Sn3La5(114) surface (No. 140)
functional: ML-DFT (r2SCAN)
electron work function: 3.03 eV